Q: What does ML-r2SCAN+rVV10 give for a-As19Sb38S43 (at.%) (remark: a learned potential made the glass)?
A: The Young's modulus of elasticity is 21.4 GPa.

Task: estimate the ML-DFT-r2SCAN result for Co82Ta8Nb3C7 metallic glass (at.%) (remark: a learned potential made the glass; the modulus is about 15% above a fully relaxed glass's).
Answer: Young's modulus of elasticity 163 GPa

Q: What does ML-r2SCAN+rVV10 give for a-Ge13S87 (at.%) (remark: a learned potential made the glass)?
A: The Young's modulus of elasticity is 10.6 GPa.

Task: estimate the ML-r2SCAN+rVV10 result for a-SiO2–Al2O3–K2O (59.2 mol% SiO2, 25.4 mol% Al2O3, 15.5 mol% K2O) (remark: a learned potential made the glass).
Answer: Young's modulus of elasticity 56 GPa

Task: estimate the ML-r2SCAN+rVV10 result for a-ZrO2–TiO2–B2O3 (53.6 mol% ZrO2, 43.3 mol% TiO2, 3.1 mol% B2O3) (remark: a learned potential made the glass).
Answer: Young's modulus of elasticity 129 GPa

Q: What does ML-r2SCAN+rVV10 give for amorphous Sb23P77 (remark: a learned potential made the glass)?
A: The Young's modulus of elasticity is 32.2 GPa.

Q: What does ML-r2SCAN+rVV10 give for a-Si0.62La0.38O0.48N0.89 (remark: a learned potential made the glass)?
A: The Young's modulus of elasticity is 119 GPa.

Q: What does ML-r2SCAN+rVV10 give for amorphous Sb18Ge10Se72 (remark: a learned potential made the glass)?
A: The Young's modulus of elasticity is 16.4 GPa.

Task: estimate the ML-DFT-r2SCAN result for Al58Ca24Si15B3 metallic glass (at.%) (remark: a learned potential made the glass; the modulus is about 15% above a fully relaxed glass's).
Answer: Young's modulus of elasticity 65 GPa

Task: estimate the ML-r2SCAN+rVV10 result for a-B2O3–SiO2–Al2O3 (38.5 mol% B2O3, 51.9 mol% SiO2, 9.6 mol% Al2O3) (remark: a learned potential made the glass).
Answer: Young's modulus of elasticity 42.7 GPa

Q: What does ML-r2SCAN+rVV10 give for a-ZrO2–Bi2O3–HfO2 (65.5 mol% ZrO2, 21.2 mol% Bi2O3, 13.3 mol% HfO2) (remark: a learned potential made the glass)?
A: The Young's modulus of elasticity is 95 GPa.

Task: estimate the ML-r2SCAN+rVV10 result for amorphous Zn63In22Ga15 oxide (remark: a learned potential made the glass).
Answer: Young's modulus of elasticity 97 GPa

Q: What does ML-r2SCAN+rVV10 give for a-As41Sb19Te40 (at.%) (remark: a learned potential made the glass)?
A: The Young's modulus of elasticity is 22.5 GPa.

Q: What does ML-r2SCAN+rVV10 give for a-HfO2–Y2O3–Ta2O5 (65.8 mol% HfO2, 28.9 mol% Y2O3, 5.4 mol% Ta2O5) (remark: a learned potential made the glass)?
A: The Young's modulus of elasticity is 130 GPa.

Q: What does ML-r2SCAN+rVV10 give for a-WO3–Sc2O3–Nb2O5 (63.9 mol% WO3, 25.9 mol% Sc2O3, 10.2 mol% Nb2O5) (remark: a learned potential made the glass)?
A: The Young's modulus of elasticity is 59 GPa.

Q: What does ML-r2SCAN+rVV10 give for a-Al0.71Si0.29O1.14N0.34 (remark: a learned potential made the glass)?
A: The Young's modulus of elasticity is 159 GPa.